Surrogate-model predictions

We ran estimated r2SCAN on interstitial Ni atoms in charge state +2 in SiC (F-43m) (3C) and found that its kinetic barrier to long-range diffusion is 2.77 eV. We ran surrogate r2SCAN on interstitially diffusing Lu with charge +1 in Si (Fd-3m) (diamond-cubic) and found that its hopping barrier for long-range diffusion is 1.7 eV. We ran estimated HSE06 on the +1 state of F_int in Sc2O3 (bixbyite) and found that its hopping barrier for long-range diffusion is 2.61 eV. We ran ML-estimated r2SCAN on the +1 state of interstitial Bi in ZnSe (zinc-blende) and found that its long-range migration barrier is 0.85 eV. When the -2 state of substitutional Hf on the Ge sublattice diffusing with a Ge vacancy in Ge (diamond-cubic) is calculated with ML-r2SCAN, the rate-limiting migration barrier is 1.67 eV. We ran estimated HSE06 on interstitial Al in the +1 charge state in wurtzite ZnO and found that its activation energy for migration is 1.1 eV. When interstitial iodine diffusion in HfO2 (Pca21) (polar orthorhombic, charge +3) is calculated with ML-r2SCAN, the migration barrier is 1.79 eV. We ran ML-estimated r2SCAN on the +1 state of Co(i) in LaAlO3 (rhombohedral) and found that its hopping barrier for long-range diffusion is 2.14 eV.